According to ML-r2SCAN+rVV10 with HSE06 band edges, a tellurium-on-antimony substitution in LiSbS₃ (Pnma) (remark: further charges may be stable) has a transition level above valence band (0/-1) of 1.19 eV. According to ML-DD-RSH-CAM, an aluminum-on-strontium substitution in Sr₂(TaO₃)(OAg)₃ (P6̄2m) (remark: further charges may be stable) has a transition level above valence band (0/-1) of 3.53 eV. At the ML-DFT-HSE06 level, Cl on S's site in Ca3SnS4 (Pm-3m) (remark: further charges may be stable) shows a transition level above valence band (0/-1) of 1.10 eV. At the ML-DFT-HSE06 level, a vacant fluorine site in Cs₃InF₆ (P2₁/c) (remark: further charges may be stable) shows a transition level above valence band (0/-1) of 6.04 eV. According to ML-r2SCAN+rVV10 with HSE06 band edges, a nitrogen-on-selenium substitution in Mg₂CdSe₃ (Cc) (remark: further charges may be stable) has a transition level above valence band (0/-1) of 0.63 eV. At the ML-DFT-HSE06 level, a chromium-on-beryllium substitution in BeSiAsP (I2₁2₁2₁) (remark: further charges may be stable) shows a transition level above valence band (0/-1) of 1.35 eV. At the ML-DFT-HSE06 level, potassium on the magnesium site in KYMg₄Se₆ (P3̄m1) (remark: further charges may be stable) shows a transition level above valence band (0/-1) of 0.38 eV. At the ML-r2SCAN with HSE06 band edges level, a magnesium-on-germanium substitution in germanium(IV) sulfide (I4̄2d) (remark: further charges may be stable) shows a transition level above valence band (0/-1) of 1.12 eV.